Surrogate-model predictions

Compound, Functional, Work of separation per unit area [J/m²]
Fm-3m K2O(111) on P63mc PbI2(0001) [4H polytype], ML-predicted r²SCAN+rVV10, 0.3